ML estimates for possibly hypothetical materials (not calculations).

Calculations on Fddd Sc₂S₃(001)/Pna2₁ BiInO₃(110), fit 2 with ML-r2SCAN+rVV10 (remark: this method failed a lab check) yield a work of separation per unit area of 1.17 J/m².
Calculations on amorphous Ba54Al46 oxide with ML-r2SCAN+rVV10 (remark: a learned potential made the glass) yield a formation energy per atom (E_form) of -3.17 eV/atom.
With ML-DFT-r2SCAN, we obtain for bismuth sulphide (Bi₂S₃) [Pnma] (remark: without LO-TO splitting) a top zone-centre optical mode of 299 1/cm.
With ML-DFT-r2SCAN, we obtain for the (101) surface of Mo2Ga [I4/mcm] a γ_surf of 2.41 J/m².
With ML-DFT-r2SCAN, we obtain for Cd₂SeTe(001) covered by TaSi₂ an interface energy of 1.56 J/m².
With ML-DFT-r2SCAN, we obtain for LuMoO₃ (lutetium molybdenum oxide) [P1̄] an effective mass of electrons of 2.72 m_e.
Calculations on C(S) in FeBiS (iron bismuth sulfide) [P2₁/c] with ML-r2SCAN with HSE06 band edges (remark: further charges may be stable) yield a (0/-) thermodynamic transition level above the valence band edge of 0.53 eV.
Calculations on the Y-Ag-Au compound YAgAu₂ [P4/mmm] with ML-DFT-r2SCAN yield a ΔH_f of -0.59 eV/atom.
Calculations on Sn₃MoO₆ (tin molybdenum oxide) [P2₁/c] with ML-DFT-r2SCAN yield a shear modulus of elasticity of 32.1 GPa.
Calculations on Cmcm TiSi₂(010) deposited on R3̄m AgInO₂(011̄2) with ML-r2SCAN+rVV10 with HSE06 band edges (remark: this method failed a lab check) yield a Schottky barrier Φ_n of -0.17 eV.
Calculations on a-SiO₂/a-HfO₂ (oxide layer: 75% W + 25% Sr) with ML-DFT-r2SCAN (remark: a learned potential made the glass; this method failed a lab check; the HfO2 is largely crystalline) yield a threshold voltage shift ΔV_th of -0.499 V.
Calculations on the (3 2 1) surface plane of Li₁₂Mg₃Si₄ (lithium magnesium silicide) [I4̄3d] with an ML model of the study of adsorption in HSE06 (starting from r2SCAN's structures) yield a DFT-HSE06 adsorption energy of atomic sulfur of -2.63 eV.